Crystal & Space group & Case & Theory & Remark & Result \\
\hline
AgMoAsS & P63mc & - & ML-hybrid DFT (HSE06) & - & estimated band gap E$_g$ 0.78 eV \\
Sn$_4$Bi$_2$O & I4mm & - & ML-r2SCAN+rVV10 & - & estimated band gap E$_g$ 0.00 eV \\
amorphous Al$_{17}$As$_{24}$Sb$_{13}$Se$_{46}$ (at.%) & - & - & ML-r2SCAN+rVV10 & a learned potential made the glass & formation energy -0.39 eV atom⁻¹ \\
TaC4 & P2/m & - & ML-r2SCAN+rVV10 & - & shear modulus 148 GPa \\
Ba2NiN2 & I4/mmm & - & ML-hybrid DFT (HSE06) & - & electronic contribution to the dielectric constant 5.80 \\
PbTa4O11 & R32 & O vacancy, in the growth that favours it most & ML-r2SCAN with HSE06 band edges & further charges may be stable & E$_{form}$ (E$_F$ at midgap) 0.46 eV \\
C$_{10}$H$_{11}$NO$_8$Zn & P-1 & - & ML-r2SCAN+rVV10 & - & effective mass of a hole (m*$_h$) 7.3 m₀ \\
Ta & Im-3m & dilute Sn impurity & ML-DFT (r2SCAN) & - & solution energy relative to the elemental solute -0.36 eV \\
CePdAl$_3$ & I4mm & - & ML-DFT (r2SCAN) & - & estimated band gap E$_g$ 0.00 eV \\
HfS$_2$ monolayer on a CoSi$_2$ (110) electrode & - & - & ML-r2SCAN+rVV10 & - & rigid work of separation 0.53 J m⁻² \\
amorphous Ag$_{19}$As$_{44}$S$_{37}$ (at.%) & - & - & ML-r2SCAN+rVV10 & a learned potential made the glass & formation energy 0.00 eV atom⁻¹ \\
WTeO6 & R-3 & neutral O vacancy, O-rich & ML-DFT (r2SCAN) & - & formation energy E$_f$ 1.99 eV \\
amorphous (HfO$_2$)$_{0.895}$(Nb$_2$O$_5$)$_{0.105}$ & - & - & ML-r2SCAN+rVV10 & a learned potential made the glass & modulus of elasticity 137 GPa \\
UO(AsO$_4$) & C2/c & As_U + U_As antisite pair, charge: 0 & ML-r2SCAN+U & - & formation energy of a close antisite pair 2.87 eV \\
AlS & R3m & - & ML-hybrid DFT (HSE06) & - & estimated band gap E$_g$ 2.17 eV \\
InNbO$_3$ & C2/m & (10-1)-oriented surface & ML-DFT-PBEsol & - & specific surface energy 0.32 J m⁻² \\